amorphous As59Mg41 oxide was studied in ML-r2SCAN meta-GGA (remark: a learned potential made the glass), where its static relative permittivity equals 9. Within ML-r2SCAN+rVV10 with HSE06 band edges, the Ru (10-10)/1L GeS junction (remark: this method failed a lab check) is found to have a φ_Bn of 0.7 eV. Within ML-r2SCAN with HSE06 band edges, Ga(i) in cubic ZnGa2O4 in #227 (remark: further charges may be stable) is found to have an ε(0/1+) − E_v of 4.5 eV. Within ML-r2SCAN+rVV10 with HSE06 band edges, the NiSi2 (110)/1L MoSi2N4 junction (remark: this method failed a lab check) is found to have a φ_Bn of 0.9 eV. Within ML-HSE06, on the structure from r2SCAN+rVV10, tetragonal Ca2WTeO8 in #82 is found to have a HSE06 electronic dielectric constant of 3.5. the cubic CoAl (111)/PuBr3-type DyCl3 (021) interface was studied in ML-r2SCAN+rVV10 (remark: this method failed a lab check), where its work of separation equals 0.8 J/m2. Within ML-r2SCAN+rVV10, Ni7PdGa16S32 in C2/m is found to have a G-modulus of 25 GPa. Within ML-r2SCAN+rVV10, cubic Li2AgBiBr6 in #225 is found to have a hole effective mass m_h* of 1.0 m0. Within ML-HSE06 hybrid DFT, F on S's site in BPS4 in I222 (remark: further charges may be stable) is found to have an ε(0/1+) − E_v of 1.0 eV. Within ML-r2SCAN+rVV10, orthorhombic MgBiSbTe in #48 is found to have a direction-averaged phonon thermal conductivity of the isotopically pure crystal at 300 K from the Boltzmann transport equation with r2SCAN of 1.8 W/mK. MnGaZrO5 in Pbam was studied in ML-r2SCAN+U, where its E_f equals -2.7 eV atom⁻¹. Within ML-r2SCAN meta-GGA, rhombohedral Mg2SnO4 in #160 is found to have an optical dielectric constant of 3.4. Interstitial N in CsRbCN2 in Cm was studied in ML-DD-RSH-CAM (remark: further charges may be stable), where its ε(0/1+) − E_v equals 2.4 eV. Within ML-r2SCAN+rVV10, a-As22Te68Se10 (remark: a learned potential made the glass) is found to have an E-modulus of 19 GPa. orthorhombic NdBO3 was studied in an ML model of an optimally tuned hybrid with spin-orbit coupling (remark: 4f levels left out), where its estimated energy gap equals 7.6 eV. tetragonal TaW2Pt2(113) surface in #123 was studied in ML-r2SCAN meta-GGA, where its surface energy γ equals 2.8 J/m2. triclinic Sn12H10I2N2O4Cd in #2 was studied in ML-HSE06 hybrid DFT, where its estimated energy gap equals 1.8 eV. amorphous Ba55Si33Ta12 oxide was studied in ML-r2SCAN+rVV10 (remark: a learned potential made the glass), where its E-modulus equals 51 GPa. Within ML-r2SCAN meta-GGA, rhombohedral W5MoB12 in #166 is found to have an estimated energy gap of 0.0 eV. orthorhombic LaIr3Al5 in #62 was studied in ML-r2SCAN meta-GGA, where its E_f equals -1.0 eV atom⁻¹. Au2InAlTe4 in I-4 was studied in ML-r2SCAN meta-GGA, where its direction-averaged phonon thermal conductivity of the isotopically pure crystal at 300 K from the Boltzmann transport equation with r2SCAN equals 0.7 W/mK. Within ML-r2SCAN and r2SCAN+rVV10, monoclinic K2Hg2PtCl8 in #12 is found to have an optical dielectric constant of 3.3. Within an ML model of a learned potential, a-Si43As14Sb43 is found to have a volumetric mass density of 4.8 g/cc. Within ML-r2SCAN with hybrid band edges, Al0.9Ca0.1O1.05N0.26/1L WS2 (remark: a learned potential made the glass; this method failed a lab check) is found to have a conduction band step from the semiconductor to the insulator of 2.0 eV. Within ML-r2SCAN+rVV10, the zircon-type YVO4 (100)/monoclinic Ba2Bi2O5 (10-1) interface (remark: this method failed a lab check) is found to have a work of separation of 0.7 J/m2. Within ML-r2SCAN+rVV10, a-In22Se78 (remark: a learned potential made the glass) is found to have a volumetric mass density of 5.0 g/cc. Within ML-r2SCAN meta-GGA, orthorhombic ZnF2 in #62 is found to have an optical dielectric constant of 2.4. Within ML-DD-RSH-CAM, In on Te's site in Sc3InTe6 in Cmc21 (remark: further charges may be stable) is found to have an ε(0/1+) − E_v of 1.0 eV. Within ML-r2SCAN meta-GGA, trigonal BiNiV2O8(0001) surface in #164 is found to have an E_ad of H using r²SCAN of -1.8 eV. Within ML-r2SCAN+U, monoclinic Na2CoSi2O6 in #12 is found to have a hole effective mass m_h* of 13 m0. Within ML-HSE06 hybrid DFT, triclinic Sr2GdV3O11(001) surface in #2 (from the bulk band edges) is found to have a VBM depth below vacuum of 7.8 eV. the chalcopyrite CuAlTe2 (001)/hexagonal La (0001) interface was studied in ML-r2SCAN+rVV10 (remark: this method failed a lab check), where its work of separation equals 2.2 J/m2.